Estimated by a model fitted to DFT

Rh(111) [Fm-3m]/V5Si3(100) [I4/mcm] junction
functional: estimated r2SCAN+rVV10
work of separation (WoS): 5.58 J/m^2

Fm-3m Pt(111) on F-43m ErNiSb(110)
functional: estimated r2SCAN+rVV10
remark: this method failed a lab check: work of separation
work of separation (WoS): 3.5 J/m^2

I-42d CuAlTe2(001) on I-42m Cu2CdSiTe4(001)
functional: estimated r2SCAN+rVV10
work of separation (WoS): 0.54 J/m^2

Nb(100) [Im-3m]/Zr9S2(001) [I41/amd] junction
functional: estimated r2SCAN+rVV10
work of separation (WoS): 3.77 J/m^2